formula, symmetry, theory, single-crystal elastic constant C13 [GPa]
CdAl2Te2S2, P1, ML-r2SCAN+rVV10, 29
Sc2LaSb (scandium lanthanum antimonide), P2_1/m, ML-r²SCAN, 34
Y5LiSi2 (yttrium lithium silicide), I4/mcm, ML-r²SCAN, 38
TiTeF8, P2_1, ML-r2SCAN+rVV10, 12
intermetallic Pt2AuGa4, C2/m, ML-r²SCAN, 85
intermetallic VIr2, P6_3/mmc, ML-r²SCAN, 180
La8SiGeRh2, I-4m2, ML-r²SCAN, 35
intermetallic SmCo2Sn2, I4/mmm, ML-r²SCAN, 64
Zr3CoC, Pmn21, ML-r²SCAN, 86
intermetallic Mg2Al3Ga7Rh10, Pmmm, ML-r²SCAN, 133
Gd3RuO7, Cmcm, ML-r²SCAN, 102
Mg2PtF6 (magnesium platinum fluoride), P-31m, ML-r²SCAN, 81
intermetallic YZr5Ga2, Pbam, ML-r²SCAN, 66
Ca2Mg3Si16Ni24, C2, ML-r²SCAN, 111
CaLa6Al6Zn18Ag2Sn2, R-3m, ML-r²SCAN, 42
NbMoGe3 (niobium molybdenum germanide), Cmc2_1, ML-r²SCAN, 95
CaPdGe3 (calcium palladium germanide), I4mm, ML-r²SCAN, 70
MgU2O2(AsO4)2, P1, ML-r²SCAN, 43
ZrCu13Sn8, P4/mbm, ML-r²SCAN, 81
intermetallic TiIr2, P6_3/mmc, ML-r²SCAN, 173
Hf2MnNiC4, P2/m, ML-r²SCAN, 124
Y2OS2, Immm, ML-r2SCAN+rVV10, 47
Mg11Ca2O13 (magnesium calcium oxide), Immm, ML-r2SCAN+U, 77
intermetallic YbGa3, P6_3/mmc, ML-r²SCAN, 42